Estimated by a model fitted to DFT

Formula & Method & Remark & Work of separation W_sep [J/m^2] \\
\hline
I-42d ZnSnP2(100) on I4mm BaSrTi2O6(110) [perovskite (100)] & surrogate r2SCAN+rVV10 & - & 0.55 \\
hexagonal NiSb(10-10) deposited on SiO₂(001) [P4₁2₁2] & surrogate r2SCAN+rVV10 & this method failed a lab check: work of separation & 0.82 \\
P63/mmc Ta2GaC(0001) on P213 CoSi(111) & surrogate r2SCAN+rVV10 & - & 5.27 \\
hcp Lu(10-11) deposited on trigonal Ag₂F(01-11) & surrogate r2SCAN+rVV10 & - & 4.36 \\
tetragonal ZrS(001) deposited on cubic Yb(100) & surrogate r2SCAN+rVV10 & - & 1.09 \\
tetragonal FePd(001) deposited on tetragonal BiOCl(001) & surrogate r2SCAN+rVV10 & this method failed a lab check: work of separation & 1.08 \\
P42/mnm MoO2(001) on Im-3m Cr(110) & surrogate r2SCAN+rVV10 & - & 2.98 \\
rhombohedral Pd₂₀Te₇(11-20) deposited on antifluorite Na₂O(111) & surrogate r2SCAN+rVV10 & this method failed a lab check: work of separation & 0.74 \\